Machine-learning estimates, not calculations

Crystal	Functional	Remark	Work of separation [J/m²]
AlF$_{3}$(01-12) deposited on Sr$_{2}$TiO$_{4}$(110)	ML-predicted r2SCAN+rVV10	-	1.13
CuTe(001) deposited on tetragonal MoO$_{2}$(100)	ML-predicted r2SCAN+rVV10	-	0.33
AlTi$_{4}$N$_{3}$(0001) deposited on Cu$_{2}$CdSiS$_{4}$(110)	ML-predicted r2SCAN+rVV10	this method failed a lab check: work of separation	2.78
Cmcm ScGe2(010) on Pbam Y4C5(100)	ML-predicted r2SCAN+rVV10	-	1.88
GaAs(111)A deposited on La$_{2}$GeI$_{2}$(0001)	ML-predicted r2SCAN+rVV10	-	0.24
Cu$_{2}$GeSe$_{3}$(010) deposited on InI(111)	ML-predicted r2SCAN+rVV10	-	0.45
Im-3m Ta(100) on I41/amd Sn(100)	ML-predicted r2SCAN+rVV10	-	3.16
CuAu(101) in contact with Mn5Si3-structured Ti$_{5}$Si$_{3}$(10−10)	ML-predicted r2SCAN+rVV10	this method has passed no lab check, and failed one on pairs that react	3.44
AuSn(10-11) deposited on NiSb$_{2}$(101)	ML-predicted r2SCAN+rVV10	-	1.35
hexagonal MoS$_{2}$(0001) deposited on La$_{2}$Si$_{2}$O$_{7}$(011)	ML-predicted r2SCAN+rVV10	-	0.33
InP(110) deposited on Ge$_{4}$As$_{2}$Te$_{7}$(0001)	ML-predicted r2SCAN+rVV10	-	0.26
BaBiO$_{3}$(10-1) deposited on ZnGa$_{2}$O$_{4}$(110)	ML-predicted r2SCAN+rVV10	-	1.67